Task: estimate the ML-r²SCAN+rVV10 with HSE06 band edges result for Fm-3m Al(100) on Pnma PrScO3(101) (remark: this method failed a lab check; 4f levels left out).
Answer: electron Schottky barrier 2.0 eV

Task: estimate the ML-r²SCAN+rVV10 with HSE06 band edges result for hexagonal BeO(10-10) with a trigonal Hf2N2S(0001) overlayer.
Answer: valence-band edge of Hf2N2S above that of BeO 2.7 eV

Task: estimate the ML-r2SCAN meta-GGA result for Mg8Pt2Ge (Immm).
Answer: bulk resistivity at room temperature 16 μΩ-cm

Q: What does ML-r²SCAN+rVV10 give for Al(001) on Mo2C(111) (ζ-Fe2N structure) (remark: this method failed a lab check)?
A: The work of separation is 3.3 J m⁻².

Task: estimate the ML-r²SCAN+rVV10 result for a (310) slab of K2Pd3 (Pnma).
Answer: γ_surf 0.6 J m⁻²

Task: estimate the ML-r2SCAN meta-GGA result for Cu2FeRh2 (Immm).
Answer: plasma frequency ω_p 4.6 eV

Task: estimate the ML-HSE06 hybrid DFT result for LiRhSnO4 (Imma).
Answer: high-frequency dielectric constant 4.1

Task: estimate the ML-DD-RSH-CAM result for O vacancy in CaGa2(SeO3)4 (P-1) (remark: further charges may be stable).
Answer: (+/0) donor level above the valence band 3.6 eV

Task: estimate the ML-r2SCAN meta-GGA result for Li15MgCu8Sb8 (F-43m).
Answer: shear modulus G 39 GPa

Q: What does ML-r²SCAN with HSE06 band edges give for Cl on O's site in Bi2Ti4O11 (C2/c) (remark: further charges may be stable)?
A: The (+/0) donor level above the valence band is 3.5 eV.

Q: What does ML-r²SCAN+rVV10 give for Ag(100)/monolayer WS2?
A: The unrelaxed work of separation W_sep is 0.7 J m⁻².

Q: What does ML-r²SCAN+U, with HSE06's ε∞ give for Tl10Zn2Co2O9 (I-42d)?
A: The ε_s is 26.